Machine-learning estimates, not calculations

1. 2H-WS2 (P63/mmc), Na on W's site next to interstitial F: ML-predicted HSE (remark: shallow levels aren't counted) transition level below conduction band (-1/-2) 1.19 eV
2. rutile SnO<sub>2</sub> (P4<sub>2</sub>/mnm), (F<sub>O</sub> + W<sub>Sn</sub>) complex: ML-estimated HSE (remark: shallow levels aren't counted) transition level below conduction band (+3/+2) 1.01 eV
3. cubic BN, (F<sub>N</sub> + Ge<sub>B</sub>) complex: ML-estimated HSE (remark: shallow levels aren't counted) transition level below conduction band (-1/-2) 0.07 eV
4. wurtzite AlN (P63mc), W on Al's site next to interstitial C: ML-estimated HSE (remark: shallow levels aren't counted) transition level below conduction band (+3/+2) 4.44 eV
5. monoclinic ZrO<sub>2</sub>, (In<sub>Zr</sub> + Na<sub>Zr</sub>) complex: ML-predicted HSE (remark: shallow levels aren't counted) transition level below conduction band (0/-1) 4.47 eV
6. cubic Y<sub>2</sub>O<sub>3</sub>, (F<sub>i</sub> + Ni<sub>i</sub>) complex: ML-estimated HSE (remark: shallow levels aren't counted) transition level below conduction band (-1/-2) 0.04 eV
7. monoclinic HfO<sub>2</sub> (P2<sub>1</sub>/c), (Ba<sub>Hf</sub> + Co<sub>i</sub>) complex: ML-HSE (remark: shallow levels aren't counted) transition level below conduction band (-1/-2) 1.17 eV
8. beta-Ga<sub>2</sub>O<sub>3</sub> (C2/m), (Be<sub>Ga</sub> + Se<sub>O</sub>) complex: estimated HSE (remark: shallow levels aren't counted) transition level below conduction band (+3/+1) 2.69 eV
9. cubic Sc2O3 (Ia-3), Mo on Sc's site next to interstitial O: estimated HSE (remark: shallow levels aren't counted) transition level below conduction band (-2/-3) 0.14 eV
10. zinc-blende GaP (F-43m), (C<sub>i</sub> + N<sub>i</sub>) complex: ML-HSE (remark: shallow levels aren't counted) transition level below conduction band (+1/0) 1.29 eV
11. wurtzite ZnO (P63mc), Fe on Zn's site next to Sc on Zn's site: ML-predicted HSE (remark: shallow levels aren't counted) transition level below conduction band (+2/+1) 1.24 eV
12. rutile GeO<sub>2</sub>, (As<sub>Ge</sub> + Ni<sub>i</sub>) complex: estimated HSE (remark: shallow levels aren't counted) transition level below conduction band (+2/+1) 1.31 eV